LiMgVO₄ (space group R3̄, no. 148) by ML-r²SCAN+U => valence-band hole effective mass 10.0 m0